Estimates, from a fitted model

For each compound: ML-estimated thermal conductivity [W/(cm K)]; ML-estimated Debye temperature Θ_D [K]
Hg1 O4 Sb2 [C2/m] | 0.014, 180
Ca2.88Nb0.0675Fe0.0225Mn0.03Al2Si3O12 | 0.070, 810
Ni2 P2 Te1 [I4/mmm] | 0.20, 280
Ce1 Cu1 O2 | 0.046, 300
O6 Pd1 Sr4 | 0.021, 400
H4 O6 Sr1 Te1 | 0.012, 360
Zn0.23Mn0.77Se [F-43m] | 0.036, 200
Ca0.99Mg0.01CO3 | 0.023, 500
Ca2.85Mn0.15N3.71O0.22 | 0.042, 470
Ag2SiSe2Mo4S9 | 0.016, 280
MgSiN1.8S0.2Lu0.02O0.03 | 0.09, 770
Eu3Ag2Si2Te8 [I-43d] | 0.0071, 160
antimony(V) fluoride | 0.026, 230
I2 Na1 Tl1 | 0.0037, 120
TlH2Ag | 0.18, 160
europium(III) hydride [Pnma] | 0.048, 330